Output of a DFT surrogate for real and hypothetical materials (not first-principles results).

[ML-r2SCAN+rVV10] Ag(111) on V₂O₅(001) (remark: this method failed a lab check): reversible work per unit area to separate the interface into two free surfaces = 0.81 J m⁻²
[ML-r²SCAN] Mn₃Si₃Te [I4̄3m]: B0 = 83 GPa
[ML-r²SCAN] Y₄Al [P6̄m2]: B0 = 47.8 GPa
[ML-r2SCAN+rVV10] TaSe₂–PtTe₂ monolayer interface: unrelaxed interfacial cleavage energy = 0.34 J m⁻²